crystal & space group & theory & first-order pressure coefficient of the electronic gap [meV/GPa] \\
\hline
Mn2 Nb1 Ni3 O29 P6 Sn3 & P-3m1, no. 164 & ML-r²SCAN+U & -16 \\
silver hexafluorosilicate (Ag2SiF6) & P42/mnm, no. 136 & ML-DFT (r2SCAN) & -19 \\
francium hydride (FrH) & Cmcm, no. 63 & ML-r²SCAN+rVV10 & -77 \\
C12H8CoCuN8O4 & C2/c, no. 15 & ML-r²SCAN+rVV10 & -13 \\
tetraindium triselenide (In4Se3) & Pnnm, no. 58 & ML-r²SCAN+rVV10 & -41 \\
Ga2 In1 Mn3 O7 S14 Sc9 & P21/m, no. 11 & ML-DFT (r2SCAN) & -32 \\
Cu17 Mg7 O24 & Pm, no. 6 & ML-DFT (r2SCAN) & -1 \\
Ge4 Mg6 N12 Ti1 Zr1 & C2/m, no. 12 & ML-DFT (r2SCAN) & 7 \\
strontium tetrachloroaluminate (SrAl2Cl8) & Pc, no. 7 & ML-r²SCAN+rVV10 & 75 \\
Cs2AlSiH7 & R-3c & ML-DFT (r2SCAN) & -46 \\
TiRu15O24 & I-4 & ML-r²SCAN+U & -4 \\
CsRhO2 & I-42d & ML-r²SCAN+U & 9 \\
KNa4SnSb3 & Pmm2 & ML-r²SCAN+rVV10 & 21 \\
CuTl2SiS2 & I-4m2 & ML-DFT (r2SCAN) & -22 \\
Ag2MgSnSe4 & I-42m & ML-DFT (r2SCAN) & 29 \\
C4H12AgTeGa5 & Cc, no. 9 & ML-r²SCAN+rVV10 & 39 \\
As2 B1 K3 & C2/c, no. 15 & ML-r²SCAN+rVV10 & 47 \\
Ca1 Cu1 F6 Zn1 & C2, no. 5 & ML-DFT (r2SCAN) & -20 \\
ScMn8B2AuO21 & P-1 & ML-DFT (r2SCAN) & 9 \\
Ag5 F12 Tl2 & C2/m, no. 12 & ML-r²SCAN+U & -12 \\
Ge3 Mo7 O54 P12 Sn2 & Cc, no. 9 & ML-r²SCAN+U & 4 \\
Br1 K5 S5 & Pmn21, no. 31 & ML-DFT (r2SCAN) & 3 \\
potassium bismuthide (K3Bi) & P63/mmc, no. 194 & ML-r²SCAN+rVV10 & 101 \\
Mn2 O3 Rb2 & R-3m, no. 166 & ML-DFT (r2SCAN) & 42 \\